Estimates, from a fitted model

Columns: ML-estimated band gap [eV]; ML-estimated shear modulus [GPa]
RbLa0.95As0.05S2: 3.54 22.0
I0.9Br0.1: 1.26 4.87
Rb2Sn0.85Te0.15Cl6: 3.44 6.5
Pb2CoOsO6: 0.73 39.5
In0.53Ga0.37Al0.1P0.2As0.8: 1.20 35.2
Bi6TeO12: 2.74 32.3
Sr2ZrPdO6: 1.97 85
C23.76Ge0.24H12: 1.92 6.4
SrBiCl0.85Br0.15O2: 3.48 22.4
K4AgBiPd6S10: 1.21 15.9
C18H14V2O2S2: 1.95 6.5
Tb0.9Al0.1ScO3: 5.74 91
TaSb0.75As0.25O4: 3.57 46.5
Al0.88Ga0.12As: 2.25 42.7
C3H10PI: 4.94 4.13
PbZr0.33Ti0.67O3: 3.75 42.4
V7BrOF4: 1.16 38.8
RbAlFeTe3: 1.12 9.8
CsY3Zn2O7: 4.43 54
InSb0.2P0.8: 0.91 30.4
MnIn2S2N2 (C2/m, #12): 1.28 35.9
V4CrS8: 0.26 47.6
Nb2PdSe2O4 (C2/m, #12): 0.77 34.2
Rb2Ni3Te4 (Fmmm, #69): 0.62 9.6
BaTe5Ga2GeSe: 1.03 14.7
Na2Hg2S2.55Se0.45: 1.92 13.7
AgGa0.3In0.7Te2 (I-42d, #122): 1.06 15.3
BeSiAs2: 1.70 60
Rb2Be3Ni2F12: 5.59 26.2
CrGeSe4: 0.88 19.5
TiFe4Bi4O12: 1.81 38.0
YBrO0.7Mn0.3: 1.48 23.5